Estimated by a model fitted to DFT

Q: What does estimated r2SCAN+rVV10 give for PdTe (10-10) [P63/mmc]/CuAl2 (110) [I4/mcm]?
A: The work of separation (WoS) is 1.5 J/m².

Q: What does estimated r2SCAN+rVV10 give for ZnSnP2 (110) [I-42d]/K2HgO2 (001) [I4/mmm]?
A: The work of separation (WoS) is 0.3 J/m².

Q: What does estimated r2SCAN+rVV10 give for P6/mmm YCo5(10-10) on Pm-3m TmMg(100)?
A: The work of separation (WoS) is 3.8 J/m².

Q: What does estimated r2SCAN+rVV10 give for TbZn (110) [Pm-3m]/SrGeTeO6 (0001) [P312] (remark: this method failed a lab check: work of separation)?
A: The work of separation (WoS) is 2 J/m².

Q: What does estimated r2SCAN+rVV10 give for Cr2AlC (10-10) [P63/mmc]/Co2B (211) [I4/mcm]?
A: The work of separation (WoS) is 2.7 J/m².

Q: What does estimated r2SCAN+rVV10 give for Sr2Ta2O7 (010) [Cmcm]/KI (110) [Fm-3m]?
A: The work of separation (WoS) is 0.4 J/m².

Q: What does estimated r2SCAN+rVV10 give for Fd-3m MgAl2O4(100) on F-43m AlP(100)?
A: The work of separation (WoS) is 3.3 J/m².

Q: What does estimated r2SCAN+rVV10 give for Pt (111) [Fm-3m]/SrRuO3 (010) [Pnma]?
A: The work of separation (WoS) is 2.2 J/m².

Task: estimate the estimated r2SCAN+rVV10 result for NbTe4 (100) [P4/mcc]/CdZnTe2 (100) [P-4m2] [zincblende (110)] (remark: this method failed a lab check: work of separation).
Answer: work of separation (WoS) 0.3 J/m²

Task: estimate the estimated r2SCAN+rVV10 result for HfSe2 (0001) [P-3m1]/SrSe (100) [Fm-3m].
Answer: work of separation (WoS) 0.3 J/m²

Task: estimate the estimated r2SCAN+rVV10 result for AlB2 (0001) [P6/mmm]/Bi2Te3 (0001) [R-3m] (remark: this method failed a lab check: work of separation).
Answer: work of separation (WoS) 0.4 J/m²

Q: What does estimated r2SCAN+rVV10 give for Na (110) on top of MoO2 (100) (remark: this method has passed no lab check, and failed one on pairs that react)?
A: The interfacial cleavage energy is 1.4 J/m².

Task: estimate the estimated r2SCAN+rVV10 result for Ge4As2Te7 (0001) [R-3m]/CaMg2As2 (0001) [P-3m1].
Answer: work of separation (WoS) 0.6 J/m²

Task: estimate the estimated r2SCAN+rVV10 result for PtSn (10-11) [P63/mmc]/PaN (111) [Fm-3m].
Answer: work of separation (WoS) 3.8 J/m²

Task: estimate the estimated r2SCAN+rVV10 result for YMg (100) [Pm-3m]/Nb5N6 (0001) [P63/mcm].
Answer: work of separation (WoS) 2.8 J/m²

Task: estimate the estimated r2SCAN+rVV10 result for BiF3 (101) [Pnma]/YF3 (101) [Pnma].
Answer: work of separation (WoS) 1.3 J/m²